Machine-learning estimates, not calculations

According to ML-estimated r2SCAN+rVV10, F-43m ScPdSb(100) on F-43m InAs(110) has a work of separation per unit area of 1.13 J m-2.

At the ML-estimated r2SCAN+rVV10 level, hexagonal AuSn(10-11) deposited on cubic antiperovskite Ca3PN(100) (remark: this method failed a lab check: work of separation) shows a work of separation per unit area of 1.48 J m-2.